In0.25Ga0.75As0.1875P0.8125/Al0.375Ga0.625As interface (substrate: GaAs(001)) by ML-HSE06 + spin-orbit coupling (remark: this method failed a lab check) → valence band lineup (In0.25Ga0.75As0.1875P0.8125 measured from Al0.375Ga0.625As) -0.1 eV
In0.5625Al0.4375As0.25P0.75/AlAs0.75P0.25 interface (substrate: In0.1875Al0.8125P(110)) by ML-HSE06 + spin-orbit coupling (remark: this method failed a lab check) → valence band lineup (In0.5625Al0.4375As0.25P0.75 measured from AlAs0.75P0.25) 0.2 eV
Cd0.25Mg0.75S0.625Se0.375/AlAs0.25P0.75 interface (substrate: InP(001)) by ML-HSE06 + spin-orbit coupling (remark: this method failed a lab check) → valence band lineup (Cd0.25Mg0.75S0.625Se0.375 measured from AlAs0.25P0.75) -1.3 eV
InAs0.4375P0.5625/GaP0.125Sb0.875 interface (substrate: In0.5625Al0.4375As(001)) by ML-HSE06 + spin-orbit coupling (remark: this method failed a lab check) → valence band lineup (InAs0.4375P0.5625 measured from GaP0.125Sb0.875) -0.8 eV